Approximate values: calculated results with some random noise added.

The change in electron barrier height (ΔΦ$_{B}$,n) that approximate HSE06 with spin–orbit coupling assigns to B for Si in plane 1 (site 5, with 1 Ti and 4 Si as neighbours) at a contact of amorphous Ti0.50Si0.50 on Si, wide sample 6 is about 0.15 eV.
Modelling a-Ti$_{0.50}$Si$_{0.50}$/Si (contact sample 4, dopant: Al_Si, plane 3, site 1, NN: 4 Si) with approximate r2SCAN (VASP, relaxed), one finds that the E$_{seg}$ (bulk → site) is about -0.4 eV.
Using approximate HSE, we find that the trap level E$_{t}$ − E$_{v}$ (2+/+) for the Sr–Mg complex (Sr$_{\mathrm{Hf}}$–Mg$_{\mathrm{Hf}}$) in ordered Hf$_{0.5}$Zr$_{0.5}$O$_{2}$ (Pc, #7, chemically ordered alloy) (remark: the host may rearrange around Mg_Hf–Sr_Hf(+2); the host may rearrange around Mg_Hf–Sr_Hf(+1)) is about 0.14 eV.
The table lists the approximate r2SCAN+rVV10 with HSE06 band edges valence band lineup (HfO$_{2}$ measured from CdS) for a monoclinic HfO$_{2}$(11$\bar{1}$)/hexagonal CdS(10$\bar{1}$0) junction as about -0.91 eV.
Property: association energy for neutral pair from neutral constituents (positive = bound); system: the Li–vacancy complex (Li$_{\mathrm{i}}$–Va$_{\mathrm{Si}}$) in alpha-quartz O$_{2}$Si (remark: the host may rearrange around v_Si–Li_i(0)); approximate HSE value: 5.33 eV.
We report the approximate r²SCAN highest transition state energy for dopant hopping for Sc migration by the vacancy mechanism in CaF2 (Fm-3m, fluorite-type, on Ca's site, paired with a vacancy of Ca, charge -1) as 2.00 eV.
Based on approximate HSE, the association energy for neutral pair from neutral constituents (positive = bound) for the Zn–C complex (Zn$_{\mathrm{Ga}}$–C$_{\mathrm{As}}$) in CuAu-type In$_{0.5}$Ga$_{0.5}$As (chemically ordered alloy) is estimated at -0.66 eV.
Result for the F–Al complex (F$_{\mathrm{i}}$–Al$_{\mathrm{Ga}}$) in alpha-GaN (remark: Al_Ga–F_i can rearrange into a lower defect), approximate HSE level, metastable trap depth E$_{c}$ − E$_{t}$ (+/0): 2.17 eV.
If you need the conduction band lineup (Al$_{0.5625}$Ga$_{0.4375}$As$_{0.4375}$P$_{0.5625}$ measured from Al$_{0.6875}$Ga$_{0.3125}$As) for the interface of Al$_{0.6875}$Ga$_{0.3125}$As with Al$_{0.5625}$Ga$_{0.4375}$As$_{0.4375}$P$_{0.5625}$ on a (001) GaAs substrate, approximate HSE06 with spin–orbit coupling gives 0.05 eV.
The short answer is that the approximate r²SCAN change in the band offsets of In$_{0.5}$Ga$_{0.5}$As relative to InP for substitutional Fe on the Ga or In site at the In$_{0.5}$Ga$_{0.5}$As/InP(001) heterointerface (impurity sheet density 1.43×10¹⁴ cm⁻²) is -0.02 eV.
If you need the solute segregation energy at the strongest trapping site for C dissolved in Pt at 700 K, approximate r²SCAN gives about -0.70 eV.
Property: vacancy–solute binding energy (positive values indicate attraction); system: Zr migration by the vacancy mechanism in Ni (Fm-3m, fcc, on Ni's site, paired with a vacancy of Ni); approximate r²SCAN value: 0.52 eV.
For F on O's site next to a vacancy of Zr in monoclinic ZrO2 (P21/c) (remark: F_O–v_Zr can rearrange into a lower defect), we find the approximate r²SCAN relative energy of the most stable configuration found at 4.31 Å separation (q = -3, closest pair set to zero) to be about 0.62 eV.
Method: approximate HSE06 with spin–orbit coupling; property: change in electron barrier height (ΔΦ$_{B}$,n); structure: a-Y$_{0.33}$Si$_{0.67}$/Si (contact sample 4, dopant: B_Si, plane 2, site 1, NN: 4 Si); value: about 0.57 eV.
Note that the approximate HSE association energy for Zn$_{\mathrm{Sn}}^{-}$ + Zn$_{\mathrm{Sn}}^{0}$ ⇌ (Zn$_{\mathrm{Sn}}$-Zn$_{\mathrm{Sn}}$)$^{-}$ (positive = bound) for Zn on Sn's site next to Zn on Sn's site in rutile SnO2 (P42/mnm) (remark: the host may rearrange around Zn_Sn–Zn_Sn(-1)) is about 1.48 eV.
The approximate HSE06 with spin–orbit coupling prediction for the valence band lineup (GaAs$_{0.8125}$P$_{0.1875}$ measured from In$_{0.25}$Ga$_{0.75}$P) of GaAs0.8125P0.1875/In0.25Ga0.75P on GaAs0.8125P0.1875(110) is about 0.4 eV.
The approximate r²SCAN number for the association energy for F$_{\mathrm{O}}^{+}$ + H$_{\mathrm{i}}^{+}$ ⇌ (F$_{\mathrm{O}}$-H$_{\mathrm{i}}$)$^{2+}$ (positive = bound) of the H–F complex (H$_{\mathrm{i}}$–F$_{\mathrm{O}}$) in GaInO$_{4}$Zn (P2/m, #10, chemically ordered alloy) is about 0.11 eV.
